{"compound": "V₂FePd₆", "space_group": "Fmmm, #69", "method": "ML-DFT-r2SCAN", "unscreened plasma energy of free electrons [eV]": 3.96}
{"compound": "Ba₂Ag₃Au", "space_group": "Fmmm, #69", "method": "ML-DFT-r2SCAN", "resistivity times mean free path along best axis [×10⁻¹⁶ Ω m²]": 21.2}